Estimated by a model fitted to DFT

ML-predicted r2SCAN+rVV10 run on R-3m PdCoO2(01-12) on P63/mmc Ti(0001) finished: work of separation = 5.1 J m⁻²
ML-predicted r2SCAN+rVV10 run on Au(111)/ThIr₅(0001) interface finished: work of separation = 3.2 J m⁻²
ML-predicted r2SCAN+rVV10 run on Mo(111)/NiGe(101) interface finished: work of separation = 3.8 J m⁻²
ML-predicted r2SCAN+rVV10 run on NbAs(001)/BaSrTi₂O₆(110) [perovskite (100)] interface (remark: this method failed a lab check: work of separation) finished: work of separation = 2.6 J m⁻²
ML-predicted r2SCAN+rVV10 run on Nb₃Sn(111)/ZrSe₂(0001) interface (remark: this method failed a lab check: work of separation) finished: work of separation = 1.7 J m⁻²
ML-predicted r2SCAN+rVV10 run on P63/mmc Ru(0001) on Fd-3m LuRh2(111) finished: work of separation = 4.9 J m⁻²
ML-predicted r2SCAN+rVV10 run on FeRh(100)/Sr₃P₄(010) interface (remark: this method failed a lab check: work of separation) finished: work of separation = 2.3 J m⁻²
ML-predicted r2SCAN+rVV10 run on P4/mbm V3B2(201) on Pm-3m YPt3(110) finished: work of separation = 5 J m⁻²
ML-predicted r2SCAN+rVV10 run on Ca(111) on Nb2C(01−11) (anti-CdI2 structure) (remark: this method has passed no lab check, and failed one on pairs that react) finished: work of separation = 2.1 J m⁻²
ML-predicted r2SCAN+rVV10 run on P63/mmc Be(10-11) on P4/mmm FePt(101) finished: work of separation = 4.4 J m⁻²
ML-predicted r2SCAN+rVV10 run on KSmS₂(10-11)/MgO(100) interface finished: work of separation = 0.3 J m⁻²
ML-predicted r2SCAN+rVV10 run on PtAl(110)/ScPt(110) interface finished: work of separation = 3.2 J m⁻²
ML-predicted r2SCAN+rVV10 run on Hf₃Te₂(001)/YB₂(10-11) interface finished: work of separation = 0.9 J m⁻²
ML-predicted r2SCAN+rVV10 run on Pnma Ir3Si4(100) on F-43m CuBr(100) (remark: this method failed a lab check: work of separation) finished: work of separation = 1.4 J m⁻²
ML-predicted r2SCAN+rVV10 run on Ni(111)/TaB₂(10-12) interface finished: work of separation = 4.1 J m⁻²
ML-predicted r2SCAN+rVV10 run on TaC(100)/ErMg(110) interface finished: work of separation = 2.7 J m⁻²
ML-predicted r2SCAN+rVV10 run on B-terminated MgB₂(0001) with an Al(001) overlayer (remark: this method has passed no lab check, and failed one on pairs that react) finished: work of separation = 4 J m⁻²
ML-predicted r2SCAN+rVV10 run on Fm-3m HfC(100) on I4/mmm OsAl2(001) (remark: this method failed a lab check: work of separation) finished: work of separation = 4.3 J m⁻²
ML-predicted r2SCAN+rVV10 run on TiNiSn(110)/PbZrO₃(100) interface finished: work of separation = 1.3 J m⁻²
ML-predicted r2SCAN+rVV10 run on Li₂O(111)/GaSb(111)B interface finished: work of separation = 0.6 J m⁻²
ML-predicted r2SCAN+rVV10 run on Cu₂GeSe₃(010)/AgAuF₄(110) interface finished: work of separation = 0.7 J m⁻²
ML-predicted r2SCAN+rVV10 run on NiSb(10-10)/CaAg(010) interface finished: work of separation = 1.8 J m⁻²
ML-predicted r2SCAN+rVV10 run on TaNi₃(010)/Rh(111) interface finished: work of separation = 5.3 J m⁻²
ML-predicted r2SCAN+rVV10 run on LaH₂(110)/Al(111) interface finished: work of separation = 1.2 J m⁻²
ML-predicted r2SCAN+rVV10 run on ZrSi(010)/Sn(100) interface finished: work of separation = 1.5 J m⁻²
ML-predicted r2SCAN+rVV10 run on Ru₇B₃(0001)/Rh(111) interface finished: work of separation = 4.9 J m⁻²
ML-predicted r2SCAN+rVV10 run on Ti₃SiC₂(0001)/WB₂(0001) interface finished: work of separation = 7.2 J m⁻²
ML-predicted r2SCAN+rVV10 run on Be(0001)/cubic GeTe(110) interface (remark: this method failed a lab check: work of separation) finished: work of separation = 0.7 J m⁻²
ML-predicted r2SCAN+rVV10 run on NiGe(001)/Sr₂NI(0001) interface (remark: this method failed a lab check: work of separation) finished: work of separation = 0.2 J m⁻²
ML-predicted r2SCAN+rVV10 run on Pm-3m LaSn3(111) on Fm-3m Mg2Ge(111) (remark: this method failed a lab check: work of separation) finished: work of separation = 0.9 J m⁻²
ML-predicted r2SCAN+rVV10 run on TlF(001)/CsICl₂(11-20) interface finished: work of separation = 0.3 J m⁻²
ML-predicted r2SCAN+rVV10 run on Au(100)/Pt₃Ge(101) interface finished: work of separation = 2.6 J m⁻²